We used a machine-learned model to estimate what the named method would give for every value below; these are not calculations or measurements. Some random noise has been added.

The ML-predicted r2SCAN data give the work of separation (relaxed separated slabs minus the joined interface, per unit area, with the impurity on its preferred side) for the Au(001)/C-ended WC(0001) (tungsten carbide structure) stack with C at 0.91 monolayer coverage between the layers (remark: not checked against measurements) as about 0.25 J/m2.
For a system consisting of the CoAl(110)/Ta-ended tungsten carbide-type TaN(10-11) stack with an amount of B equivalent to 0.31 ML between the layers (remark: this method has passed no lab check, and failed one on pairs that react), the ML-predicted r2SCAN+rVV10 interfacial work of separation (both surfaces relaxed, impurity retained by the one that binds it more strongly) is 4.91 J/m2.
For the relaxed work of separation (cost per unit area of detaching the film, with the impurity on the more favourable face) for an interface holding P at 0.11 monolayer coverage between W(110) and Hf-ended SrHfO3(101) (orthorhombic perovskite structure) (remark: this method failed a lab check: a work of adhesion's change between two substrates), the ML-predicted r2SCAN+rVV10 value is 1.67 J/m².
The ML-predicted r2SCAN+rVV10 data give the work of separation (relaxed separated slabs minus the joined interface, per unit area, with the impurity on its preferred side) for Sn(100) in contact with rutile-type SnO2(101) across an interface containing O at an areal density of 2.8 nm^-2 (remark: this method failed a lab check: a work of adhesion's change between two substrates) as 1.43 J/m².
Method: ML-predicted r2SCAN+rVV10; property: relaxed film-substrate work of separation; structure: W(110) on β-YF3-type YF3(001) with 0.75 ML of B where the two meet (remark: this method failed a lab check: a work of adhesion's change between two substrates); value: 0.7 J/m².
Method: ML-predicted r2SCAN+rVV10; property: relaxed work of separation; structure: the Cu(111)/ZrO2-ended BaZrO3(001) (cubic perovskite structure) junction incorporating H at a dose of 1.2e15 cm^-2 (remark: this method failed a lab check: a work of adhesion's change between two substrates); value: 0.8 J/m2.
This section concerns the Mo(110)/anti-anatase-type Mo2N(001) interface after the addition of H at 9.2 atoms per nm² (remark: not checked against measurements), whose relaxed work of adhesion in ML-predicted r2SCAN is about 2.7 J/m².
The ML-predicted r2SCAN number for the impurity-modified work of separation of CuAu(101) deposited over a sheet density of 6.4e14 S atoms per cm² on NaF(001) (rock salt structure) (remark: not checked against measurements) is 0.3 J/m2.
According to ML-predicted r2SCAN+rVV10, the interfacial work of separation (both surfaces relaxed, impurity retained by the one that binds it more strongly) for Tl(0001) bonded to scheelite-type BaWO4(001) with 6.3 atoms of B per square nanometre in between (remark: this method failed a lab check: a work of adhesion's change between two substrates) equals about 0.4 J/m2.
We report the ML-predicted r2SCAN+rVV10 work of separation for the Pd(001)/rutile-type RuO2(101) junction incorporating an amount of B equivalent to 0.90 ML (remark: this method has passed no lab check, and failed one on pairs that react) as 3.1 J/m².
ML-predicted r2SCAN predicts the relaxed separation work for TiN(001) bonded to bixbyite-type Y2O3(110) with Cr at a dose of 1.0e15 cm^-2 in between (remark: not checked against measurements) to be about 2.2 J/m².
